Crystal, Symmetry, System, Theory, IP [eV]
monoclinic TaCu3Ag6Mo2S12, P2/m, "(11-1) surface, from the bulk band edges", ML-r2SCAN+rVV10, 5.41
triclinic CaBiO(VO4), P-1, "(010) surface, from the bulk band edges", ML-DFT (r2SCAN), 7.26
InBO3, R-3c, "(01-12) surface, from the bulk band edges", ML-hybrid DFT (HSE06), 9.06
MgO2, Pna21, "(100) surface, from the bulk band edges", ML-DFT (r2SCAN), 5.98
triclinic Sn4Se3S, P-1, "(001) surface, from the bulk band edges", ML-r2SCAN+rVV10, 4.68
monoclinic Ca6Si2O, P21/c, "(10-1) surface, from the bulk band edges", ML-hybrid DFT (HSE06), 2.53
orthorhombic Al2MnO5, Cmcm, "(100) surface, from the bulk band edges", ML-DFT (r2SCAN), 6.74
orthorhombic CN, Immm, "(011) surface, from the bulk band edges", ML-DFT (r2SCAN), 8.17
monoclinic YScNi2Sb2, Pm, "(011) surface, from the bulk band edges", ML-DFT (r2SCAN), 3.70
Ni2FeO2(YO3), Pbam, "(201) surface, from the bulk band edges", ML-r2SCAN+U, 5.24
HgSiSe3, C2221, "(041) surface, from the bulk band edges", ML-r2SCAN+rVV10, 6.10
orthorhombic Cs3LiP2O7, C2221, "(130) surface, from the bulk band edges", ML-hybrid DFT (HSE06), 5.83